Machine-learning estimates for real and hypothetical materials

compound  symmetry  system  theory  percent of lattice heat conduction due to interband phonon tunneling
AgZnInSe₃  Cm  at a temperature of 300 K  ML-r²SCAN+rVV10  7.4
erniggliite (Tl₂SnAs₂S₆)  -  at a temperature of 300 K  ML-r²SCAN+rVV10  26.7
MnTeO3  Pnma  at 300 K  ML-r²SCAN+U  19.7
LaScO₂Te  P2₁/m  at a temperature of 300 K  ML-DFT-r2SCAN  3.2
Rb₂PbO₃  P6₃/mcm  at a temperature of 300 K  ML-DFT-r2SCAN  8.9
Na₇O₂(PO₄)  Cccm  at a temperature of 300 K  ML-DFT-r2SCAN  22.2
LaPSe2S2  P-1  at 300 K  ML-r²SCAN+rVV10  6.8
Zn2P2O6  C2/m  at 300 K  ML-r²SCAN+rVV10  11.5
Sr₃Fe₂O₅  Immm  at a temperature of 300 K  ML-DFT-r2SCAN  6.5
GeMnTeO₆  P312  at a temperature of 300 K  ML-r²SCAN+U  2.1
ordered Hg₀.₅Mg₀.₅O  R3̄m  at a temperature of 300 K  ML-DFT-r2SCAN  0.9
Li₂SnS₃  Cmc2₁  at a temperature of 300 K  ML-r²SCAN+rVV10  2.2
ScAl₇O₁₂  R3  at a temperature of 300 K  ML-DFT-r2SCAN  5.5
YbBi₂O₄I  P4/mmm  at a temperature of 300 K  ML-DFT-r2SCAN  3.3
Zn₂PdF₆  P3̄1m  at a temperature of 300 K  ML-DFT-r2SCAN  6.0
FeLu(AsO₄)₂  I4̄m2  at a temperature of 300 K  ML-r²SCAN+U  14.5
Ca₂BiTaO₆  Pc  at a temperature of 300 K  ML-DFT-r2SCAN  42.2
BiAsTe  Pnma  at 300 K  ML-r²SCAN+rVV10  3.6
In₂B₆Rh₂O₁₅  P4₂22  at a temperature of 300 K  ML-DFT-r2SCAN  5.6
Sr₃In₂N₄  R3̄m  at a temperature of 300 K  ML-DFT-r2SCAN  5.7
Gd₂Ca(CrO₄)₂(TeO₃)₂  P1̄  at a temperature of 300 K  ML-DFT-r2SCAN  19.1
BeGaBO4  R-3  at 300 K  ML-DFT-r2SCAN  2.6
ordered ZnTe₀.₇₅S₀.₂₅  P4̄3m  at a temperature of 300 K  ML-DFT-r2SCAN  1.2
Li₂MnSiSe₄  Pmn2₁  at a temperature of 300 K  ML-DFT-r2SCAN  2.2